Output of a DFT surrogate

Calculations on the barium gallium silicide BaGaSi (P63/mmc, hexagonal) with ML-r2SCAN meta-GGA yield an optical absorption per unit volume of a small spherical particle in water between 400 and 700 nm of 12 μm²/μm³.

Calculations on the rubidium sodium cadmium fluoride Rb2NaCdF6 (Fm-3m, cubic) with ML-r2SCAN meta-GGA yield an optical absorption per unit volume of a small spherical particle in water between 400 and 700 nm of 2.8 μm²/μm³.

With ML-r2SCAN meta-GGA, we obtain for UCuSnGe (P-3m1) an optical absorption per unit volume of a small spherical particle in water between 400 and 700 nm of 14 μm²/μm³.

With ML-r2SCAN meta-GGA, we obtain for the lithium palladium hydride LiPd2H4 (Fd-3m, cubic) an optical absorption per unit volume of a small spherical particle in water between 400 and 700 nm of 32 μm²/μm³.